Neural-network predictions (not simulated directly):

At the ML-r2SCAN level, Sr6Ac2Ga4O15 (strontium actinium gallium oxide) (Cc) shows a high-frequency dielectric constant of 3.62.
According to ML-r²SCAN and r²SCAN+rVV10, Li2Ba4Cd3As6 (lithium barium cadmium arsenide) (Cmcm) has a high-frequency dielectric constant of 10.4.
According to ML-HSE06, Ca5Mg2Ge5Te12 (P2_13) has a high-frequency dielectric constant of 10.2.
According to ML-r²SCAN+U and HSE06, ZnAs2O4 (P2_1/c) has a high-frequency dielectric constant of 3.51.
At the ML-HSE06 level, SrMnS(BS3) (P-1) shows a high-frequency dielectric constant of 6.41.
At the ML-HSE06 level, Cs2MnF5 (P4/mmm) shows a high-frequency dielectric constant of 2.13.
According to ML-r2SCAN, Li3GaSe3 (P21/c) has an ion-clamped dielectric constant (r²SCAN) of 4.51.
At the ML-r2SCAN level, NaBaZr2F11 (sodium barium zirconium fluoride) (I4/m) shows a high-frequency dielectric constant of 2.42.
According to ML-r2SCAN, Al3Si3BN8 (P4) has a high-frequency dielectric constant of 4.20.
At the ML-r²SCAN and r²SCAN+rVV10 level, RbCdIn5As4Se3 (I4/m) shows a high-frequency dielectric constant of 9.1.
At the ML-r²SCAN+rVV10 and HSE06 level, LiMg2GaSe4 (I-42m) shows a high-frequency dielectric constant of 4.67.
According to ML-r²SCAN and HSE06, Rb4ZnCdF8 (P21/m) has a high-frequency dielectric constant of 2.12.